Estimates, from a fitted model

# ML-estimated static dielectric constant; ML-estimated compression modulus [GPa]; ML-estimated Debye temperature [K]; ML-estimated shear modulus [gigapascals]
O15Sr5Ta2V2 is 19, 90, 387, 48.2
CrK2LaO8P is 9, 50, 338, 22.5
O12Sr3V3Y is 10, 79, 402, 37.8
Al4CuO7 is 9, 200, 772, 98
Ba0.85Mn0.15F2 is 9, 61, 287, 26.3
Mg2ScTaO6 is 17, 170, 570, 91
CoO6SnTa is 18, 210, 516, 106
Ba3O6Sn2Sr (P-3m1, No. 164) is 18, 55, 252, 29.2